# Predictions of a model fitted to DFT for known or invented materials (not simulated directly)

monoclinic Sm(NO3)(OH)2 [#4], (1 0 -1) facet, from the bulk band edges by ML-HSE06 (remark: 4f levels left out) → ionization potential 8.25 eV
Fe on CdSe(000-1) by ML-r2SCAN → energy per unit interface area 2.95 J/m²
rhombohedral Mg2P2Se6 [#148], N_Se, at the chemical potential limit most favorable to the defect by ML-r2SCAN+rVV10 with HSE06 band edges (remark: further charges may be stable) → defect formation energy at mid-gap 1.61 eV
largely disordered La3Ru on amorphous ZrO2 with 7 O/nm² between them by ML-r2SCAN (remark: a learned potential made the glass) → work per unit area to separate the interface without relaxation 4.02 J/m²
In2VSe4 [C2/m] by ML-r2SCAN → incompressibility 48.2 GPa
monoclinic CaCuMnTe3 [#11] by ML-r2SCAN+rVV10 → formation energy -0.77 eV atom⁻¹
trigonal Hf2ON2 [#165], (0001) facet by ML-r2SCAN → ionization potential 6.36 eV
monoclinic ordered Ba0.5Sr2.5As2 [#12] by ML-r2SCAN+rVV10 → incompressibility 32.5 GPa
Y35ScTi5Pb21 [P63/mcm], (11-21) surface by ML-r2SCAN → E_vac − E_F 3.48 eV
Li2Ca2MgSn2Te6 [R3m] by ML-HSE06 → ε_inf 9.7
triclinic Rb2NaMgAlSnSb4 [#2] by ML-r2SCAN+rVV10 → m_h* 0.75 mₑ
non-crystalline 81WO3–19PbO (mol%) by ML-r2SCAN+rVV10 (remark: a learned potential made the glass) → energy of formation -2.21 eV atom⁻¹
CoIn3N4 [C2/m] by ML-r2SCAN, quasi-harmonic to first order → average linear CTE at 300 K (r2SCAN) 6.3 ppm/K
orthorhombic BaPO2N [#26], v_N^×, at the N-rich extreme by ML-r2SCAN → formation energy 4.08 eV
Cs3TaTe4 [I-43m], Cs antisite on the Ta site by ML-HSE06 (remark: further charges may be stable) → (1+/0) charge transition level above the VBM 0.57 eV
crystalline Ti3MoTa4 electrode on amorphous ZrO2, interfacial oxygen 2 nm⁻² by ML-r2SCAN (remark: a learned potential made the glass) → work per unit area to separate the interface without relaxation 3.89 J/m²
monoclinic Ba2SrWO6 [#12] by ML-r2SCAN → predicted E_gap 3.40 eV
orthorhombic W3Ge4 [#21] by ML-PBEsol → ρ(300 K) 78 μΩ·cm
rhombohedral LiTaO3 [#161], Ni_Ta by ML-HSE06 (remark: further charges may be stable) → (0/1-) charge transition level above the VBM 1.41 eV
orthorhombic K3SbSe4 [#31] by ML-r2SCANh → static dielectric constant κ 7.2
orthorhombic Y2HfS5 [#62], S_Hf by ML-HSE06 (remark: further charges may be stable) → (1+/0) charge transition level above the VBM 0.54 eV
face-centered cubic Ru, dilute Ag solute by ML-r2SCAN → enthalpy of dissolution of the solute from its elemental form 1.78 eV
orthorhombic Gd6Se3Br2F4 [#42], (1 0 0) facet by ML-r2SCAN+rVV10 → E_vac − E_F 2.97 eV
P6/mmm YSi2(10-10) on P-3m1 ThCu2P2(0001) by ML-r2SCAN+rVV10 with HSE06 band edges (remark: this method failed a lab check) → n-type Schottky barrier 0.04 eV